formula; method; valence band offset ΔE_v (positive if lower in OsP₂) [eV]
R3m CsGeI3(11-20) on Pnnm OsP2(010); ML-r2SCAN+rVV10 with HSE06 band edges; 0.9